These calculated values have been blurred a little, so none is exact

HfZrO4 in Pc, O vacancy beside Mg substituting for Hf, an ordered alloy by approximate HSE06 (remark: the host may rearrange around Mg_Hf–v_O(+2); a lower state of Mg_Hf–v_O(+2) may be missing; the host may rearrange around Mg_Hf(+1); a lower state of Mg_Hf(+1) may be missing) → equilibrium binding energy at the host's own trapped hole's level 1.08 eV
monoclinic ZrO2, C_O-C_O pair by approximate HSE06 (remark: a level of C_O–C_O may be missing) → binding energy of the pair in charge state -4 -0.73 eV
c-Si, In occupying one Si site in the first coordination shell of Pt substituting for Si by approximate HSE06 → ε(0/-1) − E_V 0.68 eV
α-quartz SiO2, nearest-neighbour pair of the S-on-O substitution and an interstitial H atom by approximate HSE06 (remark: the host may rearrange around S_O–H_i(+2)) → transition level above valence band (+2/+1) -0.15 eV
4H-SiC, beryllium substitutional on silicon paired with a vanadium substitutional on silicon by approximate HSE06 → binding energy of the complex for (Be(Si)–vanadium(Si))²⁻ formed from Be(Si)²⁻ + vanadium(Si)⁰ (isolated defects minus complex) 0.18 eV
monoclinic HfO2, S substituting for O beside substitutional S on the O sublattice by approximate HSE06 (remark: a level of S_O–S_O may be missing) → +2/0 level relative to the VBM 2.75 eV
crystalline InGaZnO4, with Ga and Zn ordered in rows, first-neighbour pair formed by the Hf-on-In substitution and a vacant Ga site by approximate HSE06 (remark: the host may rearrange around Hf_In–v_Ga(+1); Hf_In–v_Ga can rearrange into a lower defect) → transition level above valence band (+1/-1) 1.54 eV
α-Al2O3, F on O's site next to Ti on Al's site by approximate HSE06 → binding energy when E_F lies at the conduction band's bottom 1.03 eV
β-Ga2O3, Cl interstitial in charge state -1 by approximate HSE06 → migration barrier (along [0 1 0]) 0.08 eV
wurtzite GaN in P63mc, Cd_Ga-In_Ga pair by approximate HSE06 → equilibrium binding energy at the valence band's top -0.13 eV
bcc Nb, interstitial N atoms by approximate r2SCAN → rate-limiting migration barrier (in all three dimensions) 1.75 eV
zinc-blende GaP, Te-on-P substitution and Te substituting for P on neighbouring sites by approximate HSE06 → binding energy (positive if they attract) (Fermi level at the valence band's top) -0.17 eV
zinc-blende ZnS, Ca interstitial, q = +2 by approximate r2SCAN → long-range migration barrier (in all three dimensions) 0.31 eV
cubic Sc2O3 in Ia-3, Al on Sc's site next to Zr on Sc's site by approximate HSE06 → ε(+1/0) referenced to the valence band edge 5.52 eV